Machine-learning estimates, not calculations

## Ru(0001) on MnP-structured NiSi(011)
ML-estimated r²SCAN+rVV10 results
remark: this method has passed no lab check, and failed one on pairs that react
work of separation W_sep: 4.37 J/m2

## P63mc AlN(11-20) on Fm-3m Cs2SnCl6(100)
ML-estimated r²SCAN+rVV10 results
work of separation W_sep: 0.28 J/m2

## film of tetragonal V8N(110) on cubic SrF2(110)
ML-estimated r²SCAN+rVV10 results
remark: this method failed a lab check: work of separation
work of separation W_sep: 1.33 J/m2

## film of tetragonal Ca4As2O(001) on hexagonal BeO(11-20)
ML-estimated r²SCAN+rVV10 results
work of separation W_sep: 0.51 J/m2